Estimates, from a fitted model

ML-estimated fundamental band gap [eV]:
Mn2RhSbO6, 1.95
InCs<sub>3</sub>As<sub>2</sub>, 1.11
AsBi<sub>0.7</sub>Eu<sub>3</sub>S<sub>3</sub>Sb<sub>0.3</sub>, 0.98
Li<sub>3.8</sub>Ag<sub>0.2</sub>WO<sub>5</sub>, 3.39
Rb<sub>2</sub>Sn<sub>3</sub>As<sub>2</sub>S<sub>10</sub>, 2.27
SiH<sub>6</sub>C<sub>2</sub>S, 5.65
FeNb0.05Ta0.95O4, 2.17
Sn<sub>0.98</sub>Zr<sub>0.02</sub>Te<sub>2</sub>O<sub>6</sub>, 4.07
Ga<sub>5</sub>Cd<sub>4</sub>KS<sub>12</sub>, 2.94
Tb<sub>2</sub>SiSe<sub>5</sub>, 1.74
ZnPrO<sub>3</sub>, 3.49
Sn<sub>3</sub>VLaSe<sub>10</sub>, 0.84
Cs<sub>1.97</sub>K<sub>0.03</sub>AgBiBr<sub>6</sub>, 2.14
EuCsO<sub>12</sub>N<sub>4</sub>, 3.23
Ni<sub>2</sub>Mn<sub>3</sub>Rb<sub>3</sub>I<sub>13</sub>, 1.86
Na<sub>2</sub>TeWO<sub>6</sub>, 3.94
Ag<sub>2</sub>BeSiS<sub>4</sub>, 3.54
cubic MoTl<sub>2</sub>RbCl<sub>6</sub> (Fm-3m), 2.31
CuCSNCl<sub>0.0001</sub>I<sub>0.0099</sub>, 3.84
B5 Cu1 Na3 O10, 2.90
CrAuSe<sub>2</sub>, 0.78
Na<sub>0.75</sub>Rb<sub>0.25</sub>F, 10.45
Cd0.31Zn0.69S, 3.11
Al<sub>0.84</sub>Mn<sub>0.16</sub>N, 4.66
Hg<sub>4</sub>K<sub>6</sub>Te<sub>4</sub>S<sub>3</sub>, 1.85
NaIn<sub>0.4</sub>Ga<sub>0.6</sub>Ge<sub>3</sub>Se<sub>8</sub>, 2.26
Sn<sub>3</sub>Zn<sub>3</sub>Al<sub>2</sub>As<sub>8</sub>, 1.10
CrCaSeF, 1.37
Cd<sub>0.95</sub>Bi<sub>0.05</sub>O, 2.59
V<sub>2</sub>MgSrO<sub>7</sub>, 2.93
trigonal Ga<sub>2</sub>Mg<sub>2</sub>S<sub>2</sub>O<sub>3</sub> (P-3m1), 3.95
Zn0.22Hg0.78Se, 0.39